Output of a DFT surrogate for real and hypothetical materials (not first-principles results):

Q: What does ML-r2SCAN give for Bi$_2$P$_2$O$_7$ (space group C2/c, No. 15) (at 300 K)?
A: The c-axis lattice thermal conductivity is 1.2 W/m-K.

Q: What does ML-r2SCAN give for Sc$_3$CrS$_6$ (space group R-3, No. 148) (at 300 K)?
A: The c-axis lattice thermal conductivity is 6 W/m-K.

Task: estimate the ML-r2SCAN+U result for AmInO$_3$ (space group R3c, No. 161) (at 300 K).
Answer: c-axis lattice thermal conductivity 7 W/m-K

Task: estimate the ML-r2SCAN+U result for Mg$_6$O$_7$ (space group P-1, No. 2) (at 300 K).
Answer: c-axis lattice thermal conductivity 11 W/m-K